Approximate values: calculated results with some random noise added.

According to approximate r2SCAN, the transition level above valence band (+6/+4) for C on the O site in α-Al2O3 (remark: C_O(+6) may not be converged; C_O(+4) may not be converged) equals about 0.1 eV.
In the case of a defect pair of Ge on the Al site and Si on the Al site in α-Al2O3, the transition level above valence band (+2/0) from approximate PBE0 is 5.72 eV.
Our approximate HSE06 estimate of the transition level above valence band (0/-1) for a defect pair of antisite B on the N sublattice and O on the N site in hexagonal BN is 4.30 eV.
Q: What is the approximate r2SCAN transition level above valence band (0/-1) for a defect pair of Y on the Zr site and Y on the Zr site in ZrSiO4 (I41/amd, tetragonal)? A: -0.5 eV.
For the transition level above valence band (0/-2) for a defect pair of B on the Si site and a Na interstitial in alpha-quartz SiO2 (P3221, trigonal) (remark: the host may rearrange around B_Si–Na_i(-2); some electrons of B_Si–Na_i(-2) may be the host's own), the approximate PBE0 value is about 8.07 eV.
Going by approximate PBE0, the transition level above valence band (0/-1) for Be on B's site next to N on B's site in h-BN (P63/mmc) should be 3.67 eV.
As for a defect pair of Sc on the Hf site and Zr on the Hf site in HfO2 (Pca21, orthorhombic), the transition level above valence band (+1/0) with approximate PBE0 comes out at 0.69 eV.
Turning to a defect pair of La on the Zr site and Nb on the Zr site in monoclinic ZrO2 (remark: the host may rearrange around La_Zr–Nb_Zr(+2)), the approximate PBE0 transition level above valence band (+2/+1) amounts to about 0.5 eV.
Our approximate r2SCAN estimate of the transition level above valence band (0/-1) for Sc on Al's site next to Y on Al's site in wurtzite AlN (P63mc) is 5.13 eV.
We report the approximate PBE0 transition level above valence band (+1/0) for a defect pair of Al on the B site and O on the N site in hexagonal BN as about 4.0 eV.
The approximate HSE06 value of the transition level above valence band (-3/-4) for a defect pair of Si on the Hf site and a Hf vacancy in monoclinic HfO2 (remark: Si_Hf–v_Hf(-4) may not be converged; Si_Hf–v_Hf can rearrange into a lower defect) is 1.6 eV.
Checked the approximate HSE06 transition level above valence band (0/-2) for a defect pair of a H interstitial and a H interstitial in zinc-blende AlAs (F-43m, cubic) (remark: at or just beyond a band edge in HSE06) and got about 2.4 eV.
We consider a defect pair of Se on the P site and a P vacancy in zinc-blende InP (F-43m, cubic) (remark: the host may rearrange around Se_P–v_P(0)), for which the approximate HSE06 transition level above valence band (+2/0) is about 0.75 eV.
For a defect pair of Cl on the O site and F on the O site in monoclinic ZrO2 (P21/c, monoclinic), we find the approximate HSE06 transition level above valence band (+2/+1) to be about 4.92 eV.
With approximate PBE0, the transition level above valence band (+1/0) for a defect pair of F on the O site and Y on the Ge site in quartz-type GeO2 is about 1.5 eV.
